Values estimated by a neural network for known or invented materials (not first-principles results):

Calculations on monoclinic In10SnS14 [No. 6] with ML-r2SCAN yield a ΘD of 242 K.

Calculations on triclinic ZrSc2CoTe6Pd9 [No. 1] with ML-r2SCAN yield a ΘD of 230 K.